# Machine-learning estimates for real and hypothetical materials

| Crystal | Symmetry | Functional | Result |
|---|---|---|---|
| Co3Zn6La2 | P-62m | ML-DFT-r2SCAN | mean interband ε2 from 800 to 2500 nm 51.9 |
| Rh3Cu2Ga3In2Sc15 | P2/m | ML-DFT-r2SCAN | Young's modulus 104 GPa |
| Ba3NiHg5Si3O12 | Pc | ML-r2SCAN+U | largest atomic moment 1.61 μB |
| Mg3Cu2Pt | P-3m1 | ML-DFT-r2SCAN | rms Fermi velocity 10.0 ×10⁵ m/s |